Surrogate-model predictions

AlAs [F-43m], interstitial W diffusion, zinc-blende, charge +3 / surrogate r2SCAN / migration barrier: 1.81 eV
SiC [P63mc], Mg migration by the interstitial mechanism, 4H, charge 0 / estimated r2SCAN / kinetic barrier to long-range diffusion: 2.3 eV